Surrogate-model predictions

[surrogate hybrid DFT (HSE06)] monoclinic ZrO2 (P21/c), Na on Zr's site next to interstitial H (remark: shallow levels aren't counted): (+1/0) defect level above the top of the valence band = 0.33 eV
[estimated hybrid DFT (HSE06)] romarchite (tin monoxide), As_Sn–N_i complex: E_bind (isolated defects minus complex) for E_F at the VBM = 0.31 eV
[ML-hybrid DFT (HSE06)] ordered Hf0.5Zr0.5O2 (No. 7), Al_Zr–Mg_Zr complex, alloy in an ordered configuration: E_bind (isolated defects minus complex) for Al_Zr[0] + Mg_Zr[+1] -> (Al_Zr-Mg_Zr)[+1] = 1.35 eV
[ML-estimated hybrid DFT (HSE06)] 4H-silicon carbide (No. 186), In_C–N_i complex: E_bind (isolated defects minus complex) for In_C[0] + N_i[+1] -> (In_C-N_i)[+1] = 1.12 eV
[estimated hybrid DFT (HSE06)] hexagonal gallium nitride, C_Ga–F_N complex: E_bind (isolated defects minus complex) for E_F at the VBM = 0.52 eV
[ML-hybrid DFT (HSE06)] 2H-molybdenum disulfide, B_Mo–C_Mo complex: E_bind (isolated defects minus complex) for B_Mo[-2] + C_Mo[-1] -> (B_Mo-C_Mo)[-3] = 0.14 eV
[ML-predicted DFT (r2SCAN)] rutile tin dioxide, vanadium hopping between interstitial positions, q=+2: migration barrier = 1 eV
[ML-hybrid DFT (HSE06)] α-alumina (No. 167), Ca_Al–Li_Al complex (remark: shallow levels aren't counted): (+2/+1) defect level above the top of the valence band = 0.4 eV